# Surrogate-model predictions (not first-principles results)

We ran ML-r2SCAN with HSE06's shift on amorphous La79Zr21 oxide (remark: a learned potential made the glass; this method failed a lab check) and found that its predicted band gap energy by the Tauc method is 5.0 eV.
When Zr4GaSn2WC3 (space group #6) is calculated with ML-DFT-r2SCAN, the predicted energy band gap is 0.0 eV.
When 1L MoSSe (Se side down) on a Ti(10-10) electrode is calculated with ML-r2SCAN+rVV10, the unrelaxed separation energy per unit area is 2.8 J m⁻².
We ran ML-DFT-r2SCAN on NiB6Mo3Pd2 (space group #11) and found that its bulk resistivity at room temperature is 33 μΩ-cm.